Rough figures, taken from calculations and perturbed at random

{"formula": "monoclinic HfO2", "sg": "P21/c", "case": "Sn on Hf's site next to Ta on Hf's site", "xc": "approximate HSE", "transition level above valence band (+1/-1) [eV]": 4.35}
{"formula": "SiC (silicon carbide)", "sg": "F-43m", "case": "vacancy-assisted diffusion of substitutional B on C sites, 3C, q = +1", "xc": "approximate r²SCAN", "migration barrier (in all three dimensions) [eV]": 5.62}
{"formula": "wurtzite gallium(III) nitride", "sg": "P63mc", "case": "B–Be defect pair (B_{Ga}–Be_{i})", "xc": "approximate HSE", "transition level above valence band (+2/0) [eV]": 2.8}